Estimated by a model fitted to DFT

[surrogate r2SCAN+rVV10] Bi2O3 (010) covered by Zn (0001) (remark: this method failed a lab check: a work of adhesion's change between two substrates): work of separation = 0.53 J m-2
[surrogate r2SCAN+rVV10] Ni2In3 (10-10) covered by Nb6C5 (110): work of separation = 3.29 J m-2
[surrogate r2SCAN+rVV10] TiH2 (112) covered by HfN (100): work of separation = 1.88 J m-2
[surrogate r2SCAN+rVV10] Nb5B6 (010) covered by Ni3P (110): work of separation = 4.11 J m-2
[surrogate r2SCAN+rVV10] TeO2 (110) covered by KNdTe2 (0001): work of separation = 0.99 J m-2
[surrogate r2SCAN+rVV10] Im-3m Mo(110) on Pm-3m Cu3Au(111): work of separation = 3.79 J m-2
[surrogate r2SCAN+rVV10] Mg (0001) covered by TiH2 (101): work of separation = 1.79 J m-2
[surrogate r2SCAN+rVV10] R-3c Ti2O3(0001) on Pm-3m TmTl(100): work of separation = 2.9 J m-2